Values estimated by a neural network.

[ML-r²SCAN+rVV10 with HSE06 band edges] hexagonal SrPd5 (0001) contact on monoclinic Ta2O5 (100) (remark: this method failed a lab check): Schottky barrier to the conduction band = 0.6 eV
[ML-r²SCAN+rVV10 with HSE06 band edges] fcc Pd (100) contact on rhombohedral CuAlO2 (01-12) (remark: this method failed a lab check): Schottky barrier to the conduction band = 2.0 eV
[ML-r²SCAN+rVV10 with HSE06 band edges] Fm-3m Co2FeAl(100) on P63/mmc SrCuAs(10-10), fit 3 (remark: this method failed a lab check): Schottky barrier to the conduction band = 0.6 eV
[ML-r²SCAN+rVV10 with HSE06 band edges] orthorhombic HfSi (210) contact on cubic CsPbCl3 (100) (remark: this method failed a lab check): Schottky barrier to the conduction band = 0.5 eV
[ML-r²SCAN+rVV10 with HSE06 band edges] orthorhombic YGe (010) contact on trigonal SrMg2As2 (0001), lattice match 3 (remark: this method failed a lab check): Schottky barrier to the conduction band = 0.5 eV
[ML-r²SCAN+rVV10 with HSE06 band edges] rhombohedral Sb (0001) contact on rhombohedral CuAlO2 (01-12) (remark: this method failed a lab check): Schottky barrier to the conduction band = 1.8 eV
[ML-r²SCAN+rVV10 with HSE06 band edges] bcc W (110) contact on β-TeO3 (0001) (remark: this method failed a lab check): Schottky barrier to the conduction band = -0.2 eV
[ML-r²SCAN+rVV10 with HSE06 band edges] P213 RhSi(100) on P63/m LaBr3(10-11) (remark: this method failed a lab check): Schottky barrier to the conduction band = 1.5 eV
[ML-r²SCAN+rVV10 with HSE06 band edges] I41/amd YSi2(001) on R-3m Ba3As2O8(0001) (remark: this method failed a lab check): Schottky barrier to the conduction band = 3.1 eV
[ML-r²SCAN+rVV10 with HSE06 band edges] rhombohedral Ti2O3 (11-20) contact on rock-salt MgO (100) (remark: this method failed a lab check): Schottky barrier to the conduction band = 2.4 eV
[ML-r²SCAN+rVV10 with HSE06 band edges] β-WP2 (021) contact on orthorhombic PbBr2 (001) (remark: this method failed a lab check): Schottky barrier to the conduction band = 1.4 eV
[ML-r²SCAN+rVV10 with HSE06 band edges] Pm-3m FeNi3(100) on Fm-3m CaS(100) (remark: this method failed a lab check): Schottky barrier to the conduction band = 0.6 eV
[ML-r²SCAN+rVV10 with HSE06 band edges] orthorhombic W2C (101) contact on orthorhombic InGaN2 (010) [wurtzite (10-10)] (remark: this method failed a lab check): Schottky barrier to the conduction band = -0.2 eV
[ML-r²SCAN+rVV10 with HSE06 band edges] tetragonal YSi2 (101) contact on tetragonal AgGaS2 (103) (remark: this method failed a lab check): Schottky barrier to the conduction band = 0.9 eV
[ML-r²SCAN+rVV10 with HSE06 band edges] orthorhombic Ti3B4 (001) contact on cubic NbRuSb (100), lattice match 3 (remark: this method failed a lab check): Schottky barrier to the conduction band = 0.3 eV
[ML-r²SCAN+rVV10 with HSE06 band edges] P63/mmc NiAs(10-10) on F-43m LiAlGe(110) (remark: this method failed a lab check): Schottky barrier to the conduction band = 0.3 eV
[ML-r²SCAN+rVV10 with HSE06 band edges] α2-Ti3Al (10-10) contact on orthorhombic Rb2PtS2 (001) (remark: this method failed a lab check): Schottky barrier to the conduction band = 0.9 eV
[ML-r²SCAN+rVV10 with HSE06 band edges] C15 ScNi2 (100) contact on cubic Ge (100) (remark: this method failed a lab check): Schottky barrier to the conduction band = 0.5 eV
[ML-r²SCAN+rVV10 with HSE06 band edges] tetragonal Zr5Te4 (110) contact on rhombohedral NaTmS2 (10-14) (remark: this method failed a lab check; 4f levels left out): Schottky barrier to the conduction band = 0.7 eV
[ML-r²SCAN+rVV10 with HSE06 band edges] bcc Mo (110) contact on tetragonal Cu2HgGeS4 (001) (remark: this method failed a lab check): Schottky barrier to the conduction band = 0.6 eV
[ML-r²SCAN+rVV10 with HSE06 band edges] cubic Fe (110) contact on orthorhombic AlGaN2 (100) [wurtzite (11-20)] (remark: this method failed a lab check): Schottky barrier to the conduction band = 1.8 eV
[ML-r²SCAN+rVV10 with HSE06 band edges] L21 Co2FeAl (100) contact on tetragonal Bi2O2Se (112) (remark: this method failed a lab check): Schottky barrier to the conduction band = -0.5 eV
[ML-r²SCAN+rVV10 with HSE06 band edges] cubic FeCo (110) contact on rhombohedral NiBr2 (0001) (remark: this method failed a lab check): Schottky barrier to the conduction band = 1.1 eV
[ML-r²SCAN+rVV10 with HSE06 band edges] cubic Ir (100) contact on monoclinic Te2O5 (001) (remark: this method failed a lab check): Schottky barrier to the conduction band = 0.9 eV
[ML-r²SCAN+rVV10 with HSE06 band edges] P6/mmm TaB2(10-11) on Fm-3m GeTe(111) (remark: this method failed a lab check): Schottky barrier to the conduction band = 0.2 eV
[ML-r²SCAN+rVV10 with HSE06 band edges] TaN (10-10) (P-6m2) contact on orthorhombic Rb2S5 (001) (remark: this method failed a lab check): Schottky barrier to the conduction band = 1.8 eV
[ML-r²SCAN+rVV10 with HSE06 band edges] cubic ZrMo2 (110) contact on hexagonal GaN (11-20) (remark: this method failed a lab check): Schottky barrier to the conduction band = 0.9 eV
[ML-r²SCAN+rVV10 with HSE06 band edges] orthorhombic VB (010) contact on orthorhombic AlInN2 (010) [wurtzite (10-10)] (remark: this method failed a lab check): Schottky barrier to the conduction band = 0.3 eV
[ML-r²SCAN+rVV10 with HSE06 band edges] hexagonal V2AlC (0001) contact on tetragonal PrOCl (001) (remark: this method failed a lab check; 4f levels left out): Schottky barrier to the conduction band = 1.6 eV
[ML-r²SCAN+rVV10 with HSE06 band edges] B2 PrMg (100) contact on P-AuBr (001) (remark: this method failed a lab check; 4f levels left out): Schottky barrier to the conduction band = 1.6 eV
[ML-r²SCAN+rVV10 with HSE06 band edges] bcc W (110) contact on cubic BeS (110) (remark: this method failed a lab check): Schottky barrier to the conduction band = 1.2 eV
[ML-r²SCAN+rVV10 with HSE06 band edges] hexagonal YCu5 (10-10) contact on triclinic In4Sn3O12 (001) (remark: this method failed a lab check): Schottky barrier to the conduction band = -0.7 eV